Surrogate-model predictions

{"formula": "P-1 CaGe2O5(010) on Fd-3m Si(100)", "xc": "estimated r2SCAN+rVV10", "ideal work of separation (W_sep) [J m⁻²]": 1.5}
{"formula": "tantalum nitride (100) (Fm3̄m) on top of titanium silicon carbide (0001) (P6₃/mmc)", "xc": "estimated r2SCAN+rVV10", "ideal work of separation (W_sep) [J m⁻²]": 3.81}
{"formula": "NbRu(111) (P4/mmm) on top of scandium diboride (101̄1) (P6/mmm)", "xc": "estimated r2SCAN+rVV10", "ideal work of separation (W_sep) [J m⁻²]": 3.82}
{"formula": "P6/mmm MgB2(10-11) on P42/mnm IrO2(101)", "xc": "estimated r2SCAN+rVV10", "ideal work of separation (W_sep) [J m⁻²]": 3.71}